Estimated by a model fitted to DFT

We ran estimated r2SCAN on interstitial cobalt diffusion in BN (P63/mmc) (hexagonal, charge 0) and found that its migration barrier is 0.14 eV.